Formula	Space group	Functional	Result
K₄BaI₆	P1	ML-r2SCAN+rVV10	hole eff. mass 3.7 mₑ
Ba2LaGaO5	P21	ML-r²SCAN	hole eff. mass 5.6 mₑ
Na3Ga6S10Br	Pnma	ML-r²SCAN	hole eff. mass 3.4 mₑ
Li₇BiSe₂	P1̄	ML-r2SCAN+rVV10	hole eff. mass 0.63 mₑ
K₂SrP₄O₁₂	I4̄	ML-r²SCAN	hole eff. mass 20.0 mₑ
N₁₃H₈Cl₂O	Cm	ML-r2SCAN+rVV10	hole eff. mass 13.0 mₑ
SnSi₂O₅	P4/mnc	ML-r2SCAN+rVV10	hole eff. mass 2.18 mₑ
Sr₂YbZnCl₉	P6₃/mmc	ML-r2SCAN+rVV10	hole eff. mass 4.5 mₑ
MnGeO₃(SO₄)	Aea2	ML-r2SCAN+rVV10	hole eff. mass 6.4 mₑ
LaInF₆	P3̄1c	ML-r²SCAN	hole eff. mass 10.9 mₑ
Bi₈NbSb₇O₃₂	P1̄	ML-r²SCAN	hole eff. mass 5.1 mₑ
AcLaH₂I₄	P2₁2₁2	ML-r2SCAN+rVV10	hole eff. mass 1.95 mₑ
K₈Np₈V₇FeCl₄₈	P3̄1c	ML-r2SCAN+U+rVV10	hole eff. mass 33 mₑ
C4H10CdN6OS2	P2/c	ML-r2SCAN+rVV10	hole eff. mass 4.7 mₑ
Hg2MnAl2Si3O13	P21/m	ML-r2SCAN+U	hole eff. mass 7.1 mₑ
C₂₂H₁₆N₂S₂	Pnn2	ML-r2SCAN+rVV10	hole eff. mass 5.2 mₑ
C28H40Br4P2Nb	P1	ML-r2SCAN+rVV10	hole eff. mass 24.6 mₑ
Ta₂FeNiSn₂	I4̄2d	ML-r²SCAN	hole eff. mass 1.73 mₑ
CaBi(PO₄)Cl₂	C2	ML-r2SCAN+rVV10	hole eff. mass 2.65 mₑ
TlMn2Tc2F7	Amm2	ML-r2SCAN+U+rVV10	hole eff. mass 6.5 mₑ
BaBi₂Ga₂O₇	P4̄2m	ML-r²SCAN	hole eff. mass 4.4 mₑ
LuNpO5	C2/c	ML-r²SCAN	hole eff. mass 2.12 mₑ
Na₈As₂Te	Immm	ML-r²SCAN	hole eff. mass 0.99 mₑ
Tl₂PdF₈	C2/m	ML-r²SCAN	hole eff. mass 4.1 mₑ
Mg₃AlSi₄As₇	I4/m	ML-HSE06 with spin-orbit coupling where it matters, averaged at 300 K, over all directions	direction-averaged hole mass from HSE06 0.66 mₑ
LiPdCrO₄	Imma	ML-r2SCAN+U	hole eff. mass 4.7 mₑ
C₁₄H₈Br₂S₂	C2/c	ML-r2SCAN+rVV10	hole eff. mass 4.4 mₑ
La₃VO₇	Pnma	ML-r²SCAN	hole eff. mass 3.04 mₑ
Ge₁₄H₁₂I₂O₃	Cc	ML-r2SCAN+rVV10	hole eff. mass 2.37 mₑ
Tl₂Fe₄Sn₃Bi₂Se₁₀	P1̄	ML-r²SCAN	hole eff. mass 4.0 mₑ
CuPuCl6	C2/m	ML-r2SCAN+rVV10	hole eff. mass 3.7 mₑ
HgMn₅Br₁₂	C2/m	ML-r2SCAN+rVV10	hole eff. mass 3.4 mₑ